Machine-learning estimates, not calculations

We ran ML-predicted r2SCAN+rVV10 on monoclinic Al2O3(100)/cubic ZrOS(100) and found that its work of separation is 1.32 J/m². We ran ML-predicted r2SCAN+rVV10 on P-4m2 Ga2AsP(100) [zincblende (110)] on P4/nmm SnO(001) and found that its work of separation is 0.5 J/m².